* LaRh2 on 3C-SiC(001): ML-r²SCAN specific interfacial energy 1.09 J/m²
* Sr/GaSb(110): ML-r²SCAN specific interfacial energy -2.56 J/m²
* PtSn2/ZnO(000-1): ML-r²SCAN specific interfacial energy 1.08 J/m²
* LaPd5/InGaAs2(001): ML-r²SCAN specific interfacial energy -0.17 J/m²
* Ti2AlC on Si(111), with segregated Ga: ML-r²SCAN specific interfacial energy -0.23 J/m²
* Nb3Te on CdS(10-10): ML-r²SCAN specific interfacial energy 0.15 J/m²
* PdIn/GaAs(100): ML-r²SCAN specific interfacial energy 0.90 J/m²
* Ba on AlSb(001): ML-r²SCAN specific interfacial energy -2.27 J/m²
* RuO2/BP(110): ML-r²SCAN specific interfacial energy -2.50 J/m²
* HfW2/AlN(000-1): ML-r²SCAN specific interfacial energy 1.85 J/m²
* AuCu3 on AlSb(001): ML-r²SCAN specific interfacial energy 0.61 J/m²
* ScNiSi on N-terminated diamond(001): ML-r²SCAN specific interfacial energy 2.04 J/m²
* Rh2Sn/BP(001): ML-r²SCAN specific interfacial energy 0.82 J/m²
* YZn3/Ga2AsP(001): ML-r²SCAN specific interfacial energy -0.11 J/m²
* ReSi/GaAs(100): ML-r²SCAN specific interfacial energy 1.70 J/m²
* PtAl2/Si(100): ML-r²SCAN specific interfacial energy 1.03 J/m²
* YNi/CdS(0001): ML-r²SCAN specific interfacial energy -2.25 J/m²
* TaIr/BeTe(001): ML-r²SCAN specific interfacial energy 1.48 J/m²
* Ti2AlN/ZnSe(001): ML-r²SCAN specific interfacial energy -0.95 J/m²
* Hf2Ga3/GaP(110): ML-r²SCAN specific interfacial energy 0.78 J/m²
* Lu/ZnO(0001): ML-r²SCAN specific interfacial energy -7.10 J/m²
* AgZn/CdSe(0001): ML-r²SCAN specific interfacial energy 0.36 J/m²
* PtSi/N-terminated diamond(100): ML-r²SCAN specific interfacial energy 3.13 J/m²
* YGa2/InAlP2(110): ML-r²SCAN specific interfacial energy 0.11 J/m²
* Ta2B/AlN(000-1): ML-r²SCAN specific interfacial energy 3.08 J/m²
* TaPd3/Ge(111): ML-r²SCAN specific interfacial energy 0.34 J/m²
* Hf2Au/CdSe(0001): ML-r²SCAN specific interfacial energy -0.14 J/m²
* ZrRu/ZnS(001): ML-r²SCAN specific interfacial energy 0.32 J/m²
* Ti5Si3/ZnO(000-1): ML-r²SCAN specific interfacial energy -2.13 J/m²
* Ti2AlN/ZnO(0001): ML-r²SCAN specific interfacial energy -4.73 J/m²
* AuGa2/AlN(10-10): ML-r²SCAN specific interfacial energy 1.73 J/m²
* Sc2Sb on Cd2SeTe(001): ML-r²SCAN specific interfacial energy -1.02 J/m²